Predictions of a model fitted to DFT for materials that may not exist (not first-principles results)

With ML-r²SCAN+rVV10, we obtain for non-crystalline Hf17.9Ta8Ti4.8Zr1.3O68 (remark: a learned potential made the glass) a formation energy E_f of -3.48 eV/atom.

With ML-r²SCAN+rVV10, we obtain for amorphous In14Ge13Se60Te13 (remark: a learned potential made the glass) a formation energy E_f of -0.24 eV/atom.